## hexagonal Hf (P63/mmc), dilute Sn solute
ML-r2SCAN results
enthalpy of solution from the pure element: -0.83 eV

## rhombohedral MgThGe3O9 (R-3)
ML-HSE06 results
predicted electronic band gap: 5.73 eV